# Surrogate-model predictions for possibly hypothetical materials (not calculations)

ML-r2SCAN, quasi-harmonic to first order run on ordered GaAs0.25P0.75 [P-43m] finished: mean linear thermal expansion at 300 K by r2SCAN = 5.6 10⁻⁶/K